These calculated values have been blurred a little, so none is exact.

With exchange and correlation described by approximate HSE06, the transition level above valence band (-2/-3) for C on O's site next to Y on Hf's site in HfZrO4 (Pc, an ordered alloy) is about 3.18 eV.
Note on Li_Ga–Cl_O in beta-Ga2O3 (remark: the host may rearrange around Cl_O–Li_Ga(+2)): transition level above valence band (+2/+1) with approximate r2SCAN is -0.65 eV.
If you need the transition level above valence band (-1/-3) for V_O–Si_Sc in cubic Sc2O3 (Ia-3, No. 206), approximate PBE0 gives about 5.6 eV.
For a vacancy of O next to a vacancy of O in cubic Sc2O3 (Ia-3) (remark: at or just beyond a band edge in HSE06), approximate PBE0 gives the transition level above valence band (-1/-2) as 5.64 eV.
What does approximate PBE0 give for the transition level above valence band (0/-1) of Sr on Hf's site next to Sr on Hf's site in HfO2 (Pca21)? about 0.88 eV.
Next is C_N–C_N in sinoite (Si2N2O), where approximate PBE0 puts the transition level above valence band (+2/0) at 0.83 eV.
System: F_O–Al_Si in sinoite (Si2N2O); functional: approximate r2SCAN; transition level above valence band (0/-2): about 4.13 eV.
In this work, the transition level above valence band (0/-2) for V_Ga–Al_Ga in InGaZnO4 (indium gallium zinc oxide) (P2/m, No. 10, alloy with ordered site occupancy) (remark: the host may rearrange around Al_Ga–v_Ga(0); Al_Ga–v_Ga can rearrange into a lower defect) at the approximate r2SCAN level is about 0.30 eV.
If you need the transition level above valence band (-1/-2) for Ti_W in tungstenite (WS2) (P6_3/mmc, No. 194), approximate HSE06 gives about 0.82 eV.
